Estimates for ideal, clean interfaces

[ML-predicted r2SCAN+rVV10] Pt(001) on Zr-ended Zr2SnC(0001) (211 MAX structure) (remark: this method has passed no lab check, and failed one on pairs that react): work of separation = 6.2 J/m²